Approximate values from a learned model (not first-principles results)

We ran ML-r²SCAN shifted to the HSE06 gap on C$_{8}$H$_{14}$CuO$_{12}$ (space group P2$_{1}$) and found that its energy at which direct absorption first reaches 10 per micrometre is 5.87 eV.
When Ga$_{2}$S$_{3}$ (digallium trisulfide) (space group Cmc2$_{1}$) is calculated with ML-r²SCAN+rVV10 shifted to the HSE06 gap, the energy at which direct absorption first reaches 10 per micrometre is 4.12 eV.
When BiYO$_{3}$ (space group Pnma) is calculated with ML-r²SCAN+U shifted to the HSE06 gap, the energy at which direct absorption first reaches 10 per micrometre is 4.56 eV.
When BiCl3 (space group R3m) is calculated with ML-r²SCAN+rVV10 shifted to the HSE06 gap, the energy at which direct absorption first reaches 10 per micrometre is 4.57 eV.
When Cd(SCN)I (space group Pnma) is calculated with ML-r²SCAN shifted to the HSE06 gap, the energy at which direct absorption first reaches 10 per micrometre is 4.50 eV.
We ran ML-r²SCAN shifted to the HSE06 gap on Cu$_{3}$PTe$_{2}$S$_{2}$ (space group Pmn2$_{1}$) and found that its energy at which direct absorption first reaches 10 per micrometre is 1.59 eV.
When NaBiO$_{3}$ (sodium metabismuthate) (space group P$\bar{3}$c1) is calculated with ML-r²SCAN shifted to the HSE06 gap, the energy at which direct absorption first reaches 10 per micrometre is 3.39 eV.
When ReI (space group C2/m) is calculated with ML-r²SCAN shifted to the HSE06 gap with spin–orbit coupling, the energy at which direct absorption first reaches 10 per micrometre is 1.41 eV.
When SrBCl$_{5}$ (space group C2/c) is calculated with ML-r²SCAN+rVV10 shifted to the HSE06 gap, the energy at which direct absorption first reaches 10 per micrometre is 7.09 eV.
When Bi2GeO5 (space group Pnma) is calculated with ML-r²SCAN shifted to the HSE06 gap, the energy at which direct absorption first reaches 10 per micrometre is 4.51 eV.
We ran ML-r²SCAN shifted to the HSE06 gap on PuCu$_{2}$Sr$_{2}$S$_{4}$ (space group C2/m) and found that its energy at which direct absorption first reaches 10 per micrometre is 1.76 eV.
We ran ML-r²SCAN shifted to the HSE06 gap on ScLiRbF$_{5}$ (space group C2/c) and found that its energy at which direct absorption first reaches 10 per micrometre is 9.49 eV.
When BaSiCrS$_{3}$ (space group Cmcm) is calculated with ML-r²SCAN shifted to the HSE06 gap, the energy at which direct absorption first reaches 10 per micrometre is 1.94 eV.
We ran ML-r²SCAN+rVV10 shifted to the HSE06 gap on C15K18O2 (space group P-1) and found that its energy at which direct absorption first reaches 10 per micrometre is 3.30 eV.
When OsRb$_{4}$O$_{4}$ (space group I4/m) is calculated with ML-r²SCAN shifted to the HSE06 gap, the energy at which direct absorption first reaches 10 per micrometre is 3.46 eV.
We ran ML-r²SCAN shifted to the HSE06 gap on KMo(SO4)2 (space group P-1) and found that its energy at which direct absorption first reaches 10 per micrometre is 5.90 eV.
We ran ML-r²SCAN shifted to the HSE06 gap on AlBiGe$_{6}$O$_{16}$ (space group P2$_{1}$) and found that its energy at which direct absorption first reaches 10 per micrometre is 4.02 eV.
We ran ML-r²SCAN+U+rVV10 shifted to the HSE06 gap on USrTlBr$_{6}$ (space group P$\bar{3}$1c) and found that its energy at which direct absorption first reaches 10 per micrometre is 3.89 eV.
We ran ML-r²SCAN shifted to the HSE06 gap on TlSr2AtO6 (space group R3) and found that its energy at which direct absorption first reaches 10 per micrometre is 2.58 eV.
We ran ML-r²SCAN shifted to the HSE06 gap on ordered Mg$_{1.2}$Hg$_{0.8}$H$_{4}$Se (space group P$\bar{1}$) and found that its energy at which direct absorption first reaches 10 per micrometre is 3.66 eV.
When C$_{12}$H$_{21}$IO$_{3}$Ba$_{2}$ (space group P$\bar{1}$) is calculated with ML-r²SCAN+rVV10 shifted to the HSE06 gap, the energy at which direct absorption first reaches 10 per micrometre is 5.95 eV.
We ran ML-r²SCAN+rVV10 shifted to the HSE06 gap on BiSbTe3 (space group P21/m) and found that its energy at which direct absorption first reaches 10 per micrometre is 1.39 eV.
When SnKRbF$_{6}$ (space group P$\bar{3}$1c) is calculated with ML-r²SCAN shifted to the HSE06 gap, the energy at which direct absorption first reaches 10 per micrometre is 8.80 eV.
We ran ML-r²SCAN shifted to the HSE06 gap on YNaTe$_{2}$ (space group R$\bar{3}$m) and found that its energy at which direct absorption first reaches 10 per micrometre is 2.98 eV.
When CaYbK$_{2}$As$_{2}$ (space group P$\bar{4}$m2) is calculated with ML-r²SCAN+rVV10 shifted to the HSE06 gap, the energy at which direct absorption first reaches 10 per micrometre is 2.20 eV.
We ran ML-r²SCAN+rVV10 shifted to the HSE06 gap on GeTe$_{2}$O$_{8}$ (space group I$\bar{4}$m2) and found that its energy at which direct absorption first reaches 10 per micrometre is 4.35 eV.
When Ca$_{3}$Si$_{2}$As$_{4}$ (space group C2/c) is calculated with ML-r²SCAN shifted to the HSE06 gap, the energy at which direct absorption first reaches 10 per micrometre is 2.40 eV.
We ran ML-r²SCAN+U shifted to the HSE06 gap on MnNiMg30O32 (space group P4/mmm, #123) and found that its energy at which direct absorption first reaches 10 per micrometre is 6.25 eV.
We ran ML-r²SCAN shifted to the HSE06 gap with spin–orbit coupling on BeCaB$_{16}$O$_{6}$ (space group R32) and found that its energy at which direct absorption first reaches 10 per micrometre is 3.84 eV.
When SnCsPo (space group Pmma) is calculated with ML-r²SCAN shifted to the HSE06 gap with spin–orbit coupling, the energy at which direct absorption first reaches 10 per micrometre is 1.28 eV.
When ZnLiF$_{3}$ (space group Pm$\bar{3}$m) is calculated with ML-r²SCAN shifted to the HSE06 gap, the energy at which direct absorption first reaches 10 per micrometre is 8.71 eV.
When InAl11Sb12 (space group Pmn21) is calculated with ML-r²SCAN+rVV10 shifted to the HSE06 gap, the energy at which direct absorption first reaches 10 per micrometre is 2.64 eV.